Estimated by a model fitted to DFT

formula	space group	case	functional	migration barrier [eV]
rhombohedral lanthanum aluminate	-	migration of the Ge interstitial, q=+2	surrogate DFT-r2SCAN	1.62
4H-silicon carbide	-	Zn–vacancy pair moving on the C sublattice, q=-1	ML-predicted DFT-HSE06	4.15
HfO2	Pca21	Te migration by the vacancy mechanism, polar orthorhombic, on O's site, paired with a vacancy of O, charge 0	estimated DFT-r2SCAN	3.05